Machine-learning estimates, not calculations

ML-predicted DFT-HSE06 run on c-boron nitride, pair made of B-site La and N-site S (LaB–SN) finished: binding energy E_b (neutral defects, energy released on pairing) = 0.09 eV
surrogate DFT-HSE06 run on zinc telluride (space group #216), pair made of Zn-site Al and Zn-site Be (AlZn–BeZn) finished: binding energy E_b (Al_{Zn}^• + Be_{Zn}^× -> (Al_{Zn}-Be_{Zn})^•, energy released on pairing) = 0.07 eV